Learned estimates of DFT results for possibly hypothetical materials.

[ML-r2SCAN+rVV10] Pmn21 WTe2 (001) grown on P4/mmm TiAl (001) (remark: this method failed a lab check): work of separation = 1.92 J/m^2
[ML-r2SCAN+rVV10] Pnma GeSe(100) on F-43m GaAs(111)A, fit 3 (remark: this method failed a lab check): work of separation = 0.64 J/m^2
[ML-r2SCAN+rVV10] Fm-3m NbN (100) grown on Fm-3m RbBr (100) (remark: this method failed a lab check): work of separation = 0.42 J/m^2
[ML-r2SCAN+rVV10] P21/c La2SiO5 (10-1) grown on I4/m Nb5Se4 (110) (remark: this method failed a lab check): work of separation = 0.89 J/m^2
[ML-r2SCAN+rVV10] P4mm BaTiO3 (110) grown on Fm-3m AgCl (110), lattice match 2 (remark: this method failed a lab check): work of separation = 1.15 J/m^2
[ML-r2SCAN+rVV10] I41/amd Sn (101) grown on F-43m CuCl (110) (remark: this method failed a lab check): work of separation = 0.56 J/m^2
[ML-r2SCAN+rVV10] P4/mmm MnGa (001) grown on Cmcm YSi (010) (remark: this method failed a lab check): work of separation = 2.36 J/m^2
[ML-r2SCAN+rVV10] Fmmm Cs2P3 (100) grown on R-3m Cs2O (0001) (remark: this method failed a lab check): work of separation = 0.25 J/m^2